# Machine-learning estimates for materials that may not exist

single-layer PdSe2 contacted by Ni(111) by ML-r²SCAN+rVV10 with HSE06 band edges (remark: this method failed a lab check) => electron barrier 1.03 eV
single-layer PdS2 contacted by NiAl(110) by ML-r²SCAN+rVV10 with HSE06 band edges (remark: this method failed a lab check) => electron barrier 0.77 eV